Surrogate-model predictions

When C15 NdMg₂(111) deposited on zircon-type NbBO₄(100) is calculated with estimated r²SCAN+rVV10 (remark: this method failed a lab check: work of separation), the work of separation W_sep is 2.57 J m⁻².